Estimated by a model fitted to DFT

body-centered tetragonal In(101)/α2-Ti3Al(0001) was studied in ML-estimated r2SCAN+rVV10, where its work of separation W_sep equals 2.5 J m-2.
C15 ScNi2(110)/antiperovskite Ti3AlN(100) was studied in ML-estimated r2SCAN+rVV10, where its work of separation W_sep equals 3.8 J m-2.
orthorhombic FeSe2(101)/cubic KZnF3(100) was studied in ML-estimated r2SCAN+rVV10, where its work of separation W_sep equals 0.6 J m-2.
Within ML-estimated r2SCAN+rVV10, I4/mmm TiAl3(112) on Pnma Sr2Sn(100) (remark: this method failed a lab check: work of separation) is found to have a work of separation W_sep of 1.1 J m-2.
tetragonal CsN3(112)/hexagonal GaS(0001) was studied in ML-estimated r2SCAN+rVV10, where its work of separation W_sep equals 0.2 J m-2.
Within ML-estimated r2SCAN+rVV10, Heusler Co2MnGe(111)/orthorhombic W2C(010) is found to have a work of separation W_sep of 5.2 J m-2.
bcc Li(100)/cubic TiIr3(100) was studied in ML-estimated r2SCAN+rVV10, where its work of separation W_sep equals 3.4 J m-2.
Within ML-estimated r2SCAN+rVV10, hexagonal V2AlC(10-10)/bcc Na(100) is found to have a work of separation W_sep of 0.9 J m-2.
Fd-3m YNi2(100) on I4/mcm Ni2B(211) was studied in ML-estimated r2SCAN+rVV10, where its work of separation W_sep equals 3.7 J m-2.
cubic HfO2(111)/hexagonal LiO(0001) was studied in ML-estimated r2SCAN+rVV10, where its work of separation W_sep equals 0.7 J m-2.
P-3m1 La2O2Se(01-11) on P-4m2 AlInAs2(112) [zincblende (110)] was studied in ML-estimated r2SCAN+rVV10, where its work of separation W_sep equals 0.9 J m-2.
tetragonal Fe2B(211)/rutile RuO2(110) was studied in ML-estimated r2SCAN+rVV10, where its work of separation W_sep equals 2.5 J m-2.
Within ML-estimated r2SCAN+rVV10, hexagonal Ru(0001)/tetragonal Ti2N(210) is found to have a work of separation W_sep of 4.7 J m-2.
anti-ThCr2Si2-type Gd2BiO2(001)/orthorhombic Sb2Se3(100) was studied in ML-estimated r2SCAN+rVV10 (remark: this method failed a lab check: work of separation), where its work of separation W_sep equals 2 J m-2.
Within ML-estimated r2SCAN+rVV10, cubic ZrB12(100)/trigonal SiTe2(01-11) is found to have a work of separation W_sep of 1.6 J m-2.
NiAs-type RhTe(10-10)/hexagonal CrSb(10-10) was studied in ML-estimated r2SCAN+rVV10, where its work of separation W_sep equals 1.9 J m-2.
cubic CdF2(110)/orthorhombic Ca3SiO(100) was studied in ML-estimated r2SCAN+rVV10, where its work of separation W_sep equals 2.4 J m-2.
hexagonal Zr5Al3C(0001)/hexagonal Mg(0001) was studied in ML-estimated r2SCAN+rVV10, where its work of separation W_sep equals 2.2 J m-2.
tetragonal TiAl(001)/hexagonal Ti(10-10) was studied in ML-estimated r2SCAN+rVV10, where its work of separation W_sep equals 4.3 J m-2.
Within ML-estimated r2SCAN+rVV10, L21 Co2FeAl(110)/cubic InP(110) (remark: this method failed a lab check: work of separation) is found to have a work of separation W_sep of 2.5 J m-2.
Within ML-estimated r2SCAN+rVV10, Pm-3m BaSnO3(100) on F-43m TiNiSn(110) is found to have a work of separation W_sep of 2.5 J m-2.
hexagonal Ru(10-11)/cubic YMg(110) was studied in ML-estimated r2SCAN+rVV10, where its work of separation W_sep equals 3.7 J m-2.
Within ML-estimated r2SCAN+rVV10, Pm-3m Sc3InN(111) on P21/m V2O5(001) (remark: this method failed a lab check: work of separation) is found to have a work of separation W_sep of 3.9 J m-2.
Within ML-estimated r2SCAN+rVV10, Pnma Cr3C2(100) on Im-3m Fe(100) is found to have a work of separation W_sep of 5 J m-2.
bcc Nb(110)/δ-ZnCl2(110) was studied in ML-estimated r2SCAN+rVV10 (remark: this method failed a lab check: work of separation), where its work of separation W_sep equals 1.4 J m-2.
α-Ga(100)/trigonal La2O3(0001) was studied in ML-estimated r2SCAN+rVV10 (remark: this method failed a lab check: work of separation), where its work of separation W_sep equals 0.7 J m-2.
Within ML-estimated r2SCAN+rVV10, I41/amd MoB(001) on R-3m AgScO2(01-12) (remark: this method failed a lab check: work of separation) is found to have a work of separation W_sep of 1.9 J m-2.
a Cu3Au(111) coating on orthorhombic perovskite-structured YAlO3(100) was studied in ML-estimated r2SCAN+rVV10 (remark: this method failed a lab check: a work of adhesion's change between two substrates), where its work of separation W_sep equals 1 J m-2.
Pm-3m YbHg(111) on I4/mmm WSi2(110) was studied in ML-estimated r2SCAN+rVV10, where its work of separation W_sep equals 2.3 J m-2.
L21 Co2MnAl(110)/cubic BaSnO3(100) was studied in ML-estimated r2SCAN+rVV10 (remark: this method failed a lab check: work of separation), where its work of separation W_sep equals 2.5 J m-2.
Rh(001) on RuSi(110) (caesium chloride structure) was studied in ML-estimated r2SCAN+rVV10 (remark: this method has passed no lab check, and failed one on pairs that react), where its work of separation W_sep equals 4.5 J m-2.
Fm-3m Ag(110) on Cmcm ScSi(010) was studied in ML-estimated r2SCAN+rVV10, where its work of separation W_sep equals 2.3 J m-2.